crystal  method  remark  conduction band discontinuity ΔEc (positive if higher in β-In0.25Ga1.75O3) [eV]
β-(AlxGa1−x)2O3 (x = 0.625)/β-(InxGa1−x)2O3 (x = 0.125) heterojunction on a (−201) β-Al0.25Ga1.75O3 substrate  an ML model of a dielectric-dependent hybrid+SOC  this method failed a lab check  -1.13